Estimates, from a fitted model

# ML-estimated low-frequency dielectric constant; ML-estimated bandgap [eV]
Ca3Cl2Ni2O4 (space group Pmma, No. 51): 9.9 2.65
Ba4BiP3S10: 12.6 2.59
Tm1.96Ho0.04SeO2 (space group P-3m1, No. 164): 13.3 3.49
Br2MoO5Sr3: 8.7 3.63
PbTi0.36Hf0.64O3: 228 3.66
Li2SrP4O12: 6.8 8.03
As0.8P0.2RhO4: 8.4 2.09
PrZn4Ga3O10 (space group Cm): 11.0 3.46
CdO4Sc2: 13.6 4.60
Ba1.97Sr0.03Ce0.018HoNbO6.036: 39.9 3.79
double perovskite Gd2MgO6Ti: 25.7 4.02
CuGd2MnO6: 19.1 1.30
Ba2In0.97Al0.03NbLa0.036O6.054: 29.6 3.68
AgTa0.75Nb0.25O3 (space group Pbcm, No. 57): 310 3.00
Sr10AgN7O28 (space group R3c): 8.8 3.29
Ba3CdS4: 13.0 3.11